Output of a DFT surrogate.

Ba2MnTeSe2 (Pnma) by ML-r2SCAN+rVV10 => average phonon frequency 111 cm-1
Ti4LiInC2 (P-6m2, no. 187) by ML-r²SCAN => modulus of elasticity in tension 196 GPa
Sc6In5Ga (Cmmm, no. 65) by ML-r²SCAN => highest plasma frequency ω_p in any direction 3.88 eV
ZnNiF4 (P-4m2, no. 115) by ML-r2SCAN+U => ΔE to next CB (same spin) 0.57 eV
MgNi6Zn5 (Immm), (001) surface by ML-r²SCAN => direction-averaged surface stress (tensile positive) 1.66 N/m
La2Pd (Cmcm, no. 63) by ML-r²SCAN => color coordinate L* 83.1
MgCuPt4Al2 (P4/mmm, no. 123) by ML-r²SCAN => luminous transmittance T_lum for a 10 nm thin film 32.1 %
Ba2Sr2SmHoS6 (R3, no. 146) by ML-r²SCAN => averaged LO-phonon energy E_LO 33.0 meV
Co3Mo (Fm-3m, no. 225) by ML-r²SCAN => largest local moment 1.68 Bohr magnetons
Ti5Ru6Ge (Immm, no. 71) by ML-r²SCAN => root-mean-square Fermi velocity 4.66 ×10⁵ m/s
potassium uranate (K2UO4) (I4/mmm, no. 139), Co_{U}, in the growth limit that most favours this defect by ML-r2SCAN with HSE06 band edges (remark: further charges may be stable) => E_form at the VBM (q = +1) 2.18 eV
orthorhombic NiSi(001) on a cubic GaAs(100) substrate, lattice match 4 by ML-r2SCAN+rVV10 => interfacial dipole -0.53 eV